These calculated values have been blurred a little, so none is exact

| Formula | Space group | Case | Method | E_b (Zr_Sc⁰ + V_O⁰ → (Zr_Sc-V_O)⁰, positive if bound) [eV] |
|---|---|---|---|---|
| cubic scandia | Ia3̄, no. 206 | (V_O + Zr_Sc) complex | approximate hybrid DFT (HSE06) | 0.58 |